Compound; Method; Remark; Mass per unit volume [g/cm3]
amorphous germanium-tellurium-sulfur (51 at.% Ge, 40 at.% Te and 9 at.% S); ML-r2SCAN+rVV10; a learned potential made the glass; 5.3
amorphous Co56B19P25; ML-DFT-r2SCAN; a learned potential made the glass; 7.0
amorphous Sb32Se39As29; ML-r2SCAN+rVV10; a learned potential made the glass; 5.2
amorphous Si30.5B4.4Al1.8O48.7N14.5; ML-r2SCAN+rVV10; a learned potential made the glass; 2.4
amorphous Al47Ti39Ta14 oxide; ML-r2SCAN+rVV10; a learned potential made the glass; 4.4
amorphous Si-Ga-La-O (cation ratio Si:Ga:La = 66:23:11); ML-r2SCAN+rVV10; a learned potential made the glass; 3.2
amorphous zirconium-nickel-gallium-boron (53 at.% Zr, 13 at.% Ni, 11 at.% Ga and 23 at.% B); ML-DFT-r2SCAN; a learned potential made the glass; 6.6
amorphous Zr-Sc-Ba-O (cation ratio Zr:Sc:Ba = 45:28:27); ML-r2SCAN+rVV10; a learned potential made the glass; 5.0
amorphous Sr57Mg43 oxide; ML-r2SCAN+rVV10; a learned potential made the glass; 4.0
amorphous indium-gallium-germanium-tellurium (28 at.% In, 8 at.% Ga, 47 at.% Ge and 17 at.% Te); ML-r2SCAN+rVV10; a learned potential made the glass; 5.9
amorphous Si-Ta-La-O (cation ratio Si:Ta:La = 45:42:13); ML-r2SCAN+rVV10; a learned potential made the glass; 5.2
amorphous Bi-doped ZrO2 (8 cation % Bi); ML-r2SCAN+rVV10; a learned potential made the glass; 5.8